Output of a DFT surrogate for materials that may not exist (not first-principles results)

ML-r²SCAN+U predicts that a neutral O vacancy in As<sub>9</sub>BGa<sub>7</sub>O<sub>36</sub>Sc (P1, #1) (O-rich regime) has a formation enthalpy of 2.00 eV.
ML-DFT-r2SCAN predicts that Ga<sub>2</sub>N<sub>3</sub>Ni<sub>2</sub>Zr<sub>4</sub> (Pmmm, #47) has a bulk resistivity at room temperature of 46.1 μΩ-cm.
ML-r²SCAN+U predicts that V3Si4As3O17 (P1) has a predicted band gap of 1.36 eV.
ML-r²SCAN+rVV10 gives Ge21H28Cl6O3 (P1) a ΔE<sub>f</sub> of -0.25 eV per atom.
an ML model of the study of adsorption in HSE06 (starting from r²SCAN's structures) gives Au<sub>10</sub>BaCa<sub>5</sub>In<sub>2</sub>(11-20) (R3m, #160) a hybrid-DFT (HSE06) adsorption energy for *H of -0.21 eV.
ML-r²SCAN+rVV10 predicts that CoGaHfS<sub>5</sub> (P-1, #2) (for T = 300 K) has a phonon thermal conductivity of the isotopically pure crystal of 6.9 W m⁻¹ K⁻¹.
ML-PBEsol+U predicts that CdO<sub>4</sub>V<sub>2</sub> (C2, #5) has a low-frequency dielectric constant of 14.8.
ML-r²SCAN+rVV10 with HSE06 band edges gives Ag (111)/YTaO<sub>4</sub> (010) a Φ<sub>Bn</sub> of 1.19 eV.